At the ML-HSE06 level, rhombohedral Pb$_3$Bi$_4$O$_9$ [R3, No. 146] shows an E$_f$ of -1.0 eV/atom.